formula  symmetry  system  functional  remark  result
CuEr2RbS4  Cmcm, No. 63  -  ML-r2SCAN meta-GGA  -  bulk modulus B 62 GPa
In2Pd3K  P6/mmm, No. 191  (11-21) slab  ML-r2SCAN meta-GGA  -  surface energy 0.8 J m⁻²
Rb8Ti3Si2Hg3Au2S18  P-1, No. 2  -  ML-r²SCAN+rVV10  -  average electron effective mass 3 m_0
Mo5Si3 on top of SiGe(110)  -  -  ML-r²SCAN with HSE06 band edges  this method failed a lab check  electron barrier height 0.7 eV